# Neural-network predictions for possibly hypothetical materials (not simulated directly)

Crystal & Functional & Remark & Young's modulus [GPa] \\
\hline
melt-quenched amorphous Bi–Ga–Se–S (44 at.% Bi, 13 at.% Ga, 26 at.% Se and 17 at.% S) & ML-r2SCAN+rVV10 & a learned potential made the glass & 28 \\
amorphous Si49Al26Zr25 oxide & ML-r2SCAN+rVV10 & a learned potential made the glass & 88 \\